# Predictions of a model fitted to DFT for possibly hypothetical materials

ML-DFT-r2SCAN run on RuAl on Si(111) finished: interface energy = 0.20 J m-2